Machine-learning estimates, not calculations

3C-SiC, Al on the C site paired with substitutional Be on the Si sublattice by ML-estimated HSE06 (remark: shallow levels aren't counted) → +3/+1 ionization level above the VBM 0.15 eV
fluorite CaF2, Mo occupying one Ca site adjacent to Sn occupying one Ca site by ML-HSE06 → binding energy (positive if they attract) (Mo_Ca(-1) + Sn_Ca(-2) → Mo_Ca–Sn_Ca(-3)) 0.69 eV
diamond, Sn on C's site next to interstitial Cu by estimated HSE06 → reaction energy gain for Sn_C(0) + Cu_i(0) → Sn_C–Cu_i(0) 0.05 eV
α-Al2O3, nearest-neighbor pair of Ge on the Al site and As replacing an O atom by ML-estimated HSE06 → binding energy (positive if they attract) (As_O(-1) + Ge_Al(-1) → As_O–Ge_Al(-2)) 0.56 eV
bulk 2H-MoS2, nearest-neighbour configuration of Re substituting for Mo and the In_Mo substitutional defect by surrogate HSE06 → charge-conserving binding energy for In_Mo(-1) + Re_Mo(+1) → In_Mo–Re_Mo(0) 0.43 eV
β-Ga2O3, As at an O site beside Al in place of one Ga atom by surrogate HSE06 (remark: shallow levels aren't counted) → 0/-1 ionization level above the VBM 2.67 eV
silicon, diffusing Zr interstitials in charge state +1 by surrogate r2SCAN → rate-limiting migration barrier 2.37 eV
cubic BN, nearest-neighbor pair of Re at a B site and a Mg atom occupying a B site by ML-predicted HSE06 (remark: shallow levels aren't counted) → 0/-1 ionization level above the VBM 4.48 eV